{"formula": "Bi2Mo2O7", "sg": "Fd-3m", "case": "(111) surface", "xc": "ML-r²SCAN", "γ_surf [J/m2]": 0.6}
{"formula": "Sn2InAu", "sg": "#127", "xc": "ML-r²SCAN", "Drude plasma frequency [eV]": 7.2}
{"formula": "C26H38Ge2N4", "sg": "#2", "case": "(001) surface, from the bulk band edges", "xc": "ML-HSE06", "IP [eV]": 4.8}
{"formula": "thallium dodecahydro-closo-dodecaborate (Tl2B12H12)", "sg": "#202", "xc": "ML-r²SCAN", "shear modulus μ [GPa]": 4.7}
{"formula": "two-layer CdBr2 slab", "xc": "ML-r2SCAN+rVV10", "remark": "this method failed a lab check", "W_sep [J/m2]": 0.18}
{"formula": "ruthenium containing dissolved iridium at 600 kelvin", "xc": "ML-r²SCAN", "Gibbs energy of GB segregation [eV]": -0.2}
{"formula": "single-layer ZrS2 on a Mo(110) electrode", "xc": "ML-r2SCAN+rVV10 with HSE06 band edges", "remark": "this method failed a lab check", "electron barrier height [eV]": 0.6}
{"formula": "β-AlGaO3/β-Al0.25In0.5Ga1.25O3 on β-Al0.5Ga1.5O3(001)", "xc": "an ML model of a dielectric-dependent hybrid with spin–orbit coupling", "remark": "this method failed a lab check", "conduction-band offset (β-Al0.25In0.5Ga1.25O3 minus β-AlGaO3) [eV]": -1.2}
{"formula": "non-crystalline Si55Mg34Se11", "xc": "ML-r²SCAN", "remark": "a learned potential made the glass", "static dielectric constant": 13}
{"formula": "Te2O5(001) (P21) on top of KrF2(211) (I4/mmm)", "xc": "ML-r2SCAN+rVV10 with HSE06 band edges", "valence-band offset (Te2O5 minus KrF2) [eV]": 1.0}
{"formula": "single-layer ZrSe2 on a CoSi2(110) electrode", "xc": "ML-r2SCAN+rVV10 with HSE06 band edges", "remark": "this method failed a lab check", "electron barrier height [eV]": 0.3}
{"formula": "Sr4AlIn2Ge2P3", "sg": "Cmcm", "xc": "ML-r2SCAN and r2SCAN+rVV10", "static relative permittivity": 19}
{"formula": "Bi12In3ScTe10Se12", "sg": "#4", "xc": "ML-TASK", "estimated bandgap energy [eV]": 0.3}
{"formula": "Pd4Se(100) (P-421c) on a La2O3(110) (Ia-3) substrate", "xc": "ML-r2SCAN+rVV10 with HSE06 band edges", "remark": "this method failed a lab check", "electron barrier height [eV]": 2.5}
{"formula": "Bi2La2Te3Se3", "sg": "#2", "xc": "ML-r2SCAN and r2SCAN+rVV10", "static relative permittivity": 38}
{"formula": "CdSe0.4375S0.5625/Ga0.1875In0.8125P heterojunction on InP(001)", "xc": "ML-HSE06 with spin–orbit coupling", "remark": "this method failed a lab check", "valence-band offset (CdS0.5625Se0.4375 minus In0.8125Ga0.1875P) [eV]": -0.6}
{"formula": "Mn3GeAs13", "sg": "#160", "xc": "ML-r²SCAN", "compression modulus [GPa]": 59}
{"formula": "Cd4TeSe2S", "sg": "#121", "case": "F_{Te} defect", "xc": "ML-HSE06", "remark": "further charges may be stable", "E(+1/0) - E_VBM [eV]": 1.5}
{"formula": "CoLa2O4", "sg": "#57", "xc": "ML-HSE06", "estimated bandgap energy [eV]": 3.3}
{"formula": "distrontium cuprate (Sr2CuO3)", "sg": "#71", "case": "strontium vacancy diffusion, ion charge: 2, path: the easiest", "xc": "ML-HSE06 on a learned potential's paths", "migration barrier [eV]": 1.4}
{"formula": "PdLaSb4", "sg": "#63", "case": "(Sb_Pd + Pd_Sb) defect complex, charge: 0", "xc": "ML-r²SCAN", "formation energy of a pair of neighbouring anti-site defects [eV]": 1.5}
{"formula": "VCrGa2O6", "sg": "#146", "xc": "ML-r2SCAN, quasi-harmonic to first order", "r²SCAN orientation-averaged coefficient of linear thermal expansion at room temperature [10⁻⁶/K]": 7}
{"formula": "amorphous SiO2/HfO2 gate stack with 75% Pr–25% Ge oxide dipole layer", "xc": "ML-r²SCAN", "remark": "a learned potential made the glass; this method failed a lab check; the HfO2 is largely crystalline", "Vth change [V]": -0.49}
{"formula": "single-layer α-In2Se3 (tetrahedral In down) on an Ag(111) electrode", "xc": "ML-r2SCAN+rVV10 with HSE06 band edges", "remark": "this method failed a lab check", "electron barrier height [eV]": 0.2}